Provenance: each value below was estimated by a machine-learned model emulating the named method, and none was calculated or measured. Some random noise has been added.

The value we adopt for the surrogate HSE cluster binding energy (isolated neutral vacancy and dopants minus the neutral cluster) of the Mg2Bi2V cluster in Ge is 5.7 eV.
The surrogate HSE number for the pairing energy for neutral defects (energy released on pairing) of Ag replacing Si neighboring a Ge vacancy (AgSi–VGe) in zinc blende GeSi (F-43m, atomically ordered alloy) is 1.8 eV.
System: a complex of an interstitial sulfur atom and a nitrogen substitutional in diamond-cubic germanium (No. 227); functional: surrogate HSE; E_bind (neutral pair from neutral constituents, > 0 is attractive): 2.3 eV.
What does surrogate HSE give for the incremental binding energy (separate cluster and interstitial minus the combined complex, all neutral) of interstitial Fe added to a cluster of four Se substituted next to a vacancy in Ge? about 1.5 eV.
Evaluating the binding energy (positive if they attract) (between neutral defects) for a complex of Ta at an interstitial site and a substitutional Sr dopant in diamond-cubic germanium (Fd-3m) with surrogate HSE gives about 2.2 eV.
The surrogate HSE prediction for the binding energy for neutral defects (> 0 is attractive) of O on Si's site next to interstitial vanadium in diamond cubic Si (Fd-3m) is 2.2 eV.
Going by surrogate HSE, the complex binding energy for neutral pair from neutral constituents (energy released on pairing) for the Nb_i–La_Si center in silicon (Si) should be 2.5 eV.
Evaluating the total vacancy-dopant binding energy for a vacancy with two As on neighbouring lattice sites in diamond cubic Si (Fd-3m) (remark: all defects neutral) with surrogate HSE gives about 3.99 eV.
The surrogate HSE value of the binding energy (positive if they attract) (between neutral defects) for interstitial Co neighboring interstitial Ta in Si is 1.0 eV.
The entry for a pair made of interstitial carbon and a niobium atom occupying a silicon lattice site in zinc-blende SiGe (an ordered alloy) records the surrogate HSE association energy for neutral defects (positive = bound) as 2.68 eV.
For a pair made of niobium in an interstitial position and a substitutional molybdenum atom (Nbᵢ–Mo_Si) in diamond cubic Si (Fd3̄m, cubic), we find the surrogate HSE binding energy (neutral pair from neutral constituents, isolated defects minus complex) to be 2.3 eV.
Question: For the Mn interstitial held at a complex of one vacancy and four Te on adjoining lattice sites in diamond-cubic Ge, what is the neutral-interstitial binding energy in surrogate HSE? Answer: 1.4 eV.
Surrogate HSE puts the interstitial-to-cluster binding energy for a single F interstitial held at a vacancy with four Sb on neighbouring lattice sites in α-germanium (remark: all defects neutral) at 0.7 eV.
With the surrogate HSE functional, the total association energy (energy released when the vacancy and all dopants come together, all species neutral) for a vacancy decorated with one Ge and three Se on adjacent substitutional sites in silicon-I works out to about 8.45 eV.
